1. TiSn$_{3}$ (space group Fm$\bar{3}$m): ML-r²SCAN phonon-limited resistivity at 300 K 41.3 μΩ cm
2. β-(Y$_{0.625}$Ga$_{0.375}$)$_{2}$O$_{3}$/β-Al$_{0.5}$In$_{0.25}$Ga$_{1.25}$O$_{3}$ heterojunction, (001) orientation, at the in-plane lattice constant of β-Al$_{0.75}$Ga$_{1.25}$O$_{3}$: an ML model of a dielectric-dependent hybrid + spin-orbit coupling (remark: this method failed a lab check) electron barrier from the first layer into the second -1.24 eV
3. Ba2Mg3F10 (space group C2/m), Sc on Mg's site, in the growth that favours it most: ML-r²SCAN with HSE06 band edges (remark: further charges may be stable) formation energy with Fermi level in mid gap -2.01 eV
4. Sr$_{2}$Ti$_{2}$Ta$_{3}$V$_{4}$Sb$_{5}$S$_{2}$ (space group I$\bar{4}$m2): ML-r²SCAN predicted band gap 0.00 eV
5. In3FeO6 (space group R-3), Mn on In's site, in the growth that favours it most: ML-r²SCAN with HSE06 band edges (remark: further charges may be stable) formation energy with Fermi level in mid gap 0.35 eV
6. Y$_{2}$IrO$_{6}$ (space group P321): ML-r²SCANh (remark: without LO-TO splitting) top optical phonon 773 cm-1
7. Sr$_{8}$Fe$_{2}$O$_{5}$(PO$_{4}$)$_{4}$ (space group P$\bar{1}$): ML-r²SCAN+U and HSE06 static permittivity 13.5
8. 3C-SiC (110) with a Co$_{2}$Si overlayer: ML-r²SCAN with HSE06 band edges (remark: this method failed a lab check) electron barrier 0.56 eV
9. MgTe (space group F-43m), F on Te's site, in the growth that favours it most: ML-r²SCAN+rVV10 with HSE06 band edges (remark: further charges may be stable) formation energy with Fermi level in mid gap 1.63 eV
10. KNbO$_{3}$ (010) (Amm2) on ZnTe (110) (F$\bar{4}$3m): ML-r²SCAN+rVV10 with HSE06 band edges valence offset (film less substrate) -3.25 eV
11. Cd$_{2}$In$_{2}$IrO$_{10}$ (space group C2/m), Bi-on-Cd substitution: an ML model of the study of a defect (r²SCAN+rVV10, against HSE06's band edges, with one trapped carrier's self-interaction removed) (remark: further charges may be stable) defect's formation energy in mid-gap, under the growth that favours it -0.28 eV
12. a-Hf$_{13.3}$Si$_{11.9}$Al$_{9.8}$O$_{65}$: ML-r²SCAN+rVV10 (remark: a learned potential made the glass) density 5.33 g/cm³
13. C2/m Nb6C5(110) on Pnnm RuAs2(010): ML-r²SCAN+rVV10 with HSE06 band edges (remark: this method failed a lab check) electron barrier 0.02 eV
14. SiGe (Ge content 12.5%)/SiGe (Ge content 65.625%) heterojunction, (001) orientation, at the in-plane lattice constant of Si: ML-HSE06 + spin-orbit coupling (remark: this method failed a lab check) hole barrier from the first layer into the second -0.56 eV
15. ScTiAs (space group P4/nmm), (001) surface: ML-r²SCAN work function 2.48 eV
16. GeSb$_{4}$SiO$_{7}$(BO$_{3}$)$_{2}$ (space group P1): ML-HSE electronic permittivity 3.16
17. Sr2NdUS6 (space group P21/c): ML-HSE (remark: 4f levels left out) predicted band gap 2.60 eV
18. Sc$_{2}$O$_{3}$ (100) (Ia$\bar{3}$)/Ge (111) (Fd$\bar{3}$m) interface: ML-r²SCAN+rVV10 (remark: this method failed a lab check) work of separation 1.32 J/m²
19. amorphous germanium-silicon-antimony-sulfur (17 at.% Ge, 8 at.% Si, 15 at.% Sb and 60 at.% S): ML-HSE (remark: a learned potential made the glass) predicted gap without tail states 2.65 eV
20. La$_{14}$Mg$_{2}$Zn$_{2}$N (space group Pnnm): ML-r²SCAN, quasi-harmonic to first order mean linear thermal expansion at 300 K by r2SCAN 12.2 10⁻⁶/K
21. a-Si$_{19.7}$Ti$_{13.7}$O$_{66.7}$: ML-r²SCAN (remark: a learned potential made the glass) formation energy -2.94 eV/atom
22. ScMgZrAg (space group P4mm): ML-revTPSS predicted band gap 0.00 eV
23. a-Si$_{33.2}$Al$_{2.5}$O$_{52.7}$N$_{11.6}$: ML-r²SCAN+rVV10 (remark: a learned potential made the glass) formation energy -2.56 eV/atom
24. P63/mmc NiSb(10-11) on Cmce BaB2Se6(001): ML-r²SCAN+rVV10 with HSE06 band edges (remark: this method failed a lab check) electron barrier 1.27 eV